A fitted model's guesses for materials that may not exist (not first-principles results):

Compound  Space group  Method  Result
orthorhombic NbRh₆Ge₅  No. 65  ML-r2SCAN  real part of the dielectric constant at a wavelength of 633 nm 4.9
MgInGaSeS3  P1  ML-r2SCAN  position of the strongest infrared absorption band 317 cm⁻¹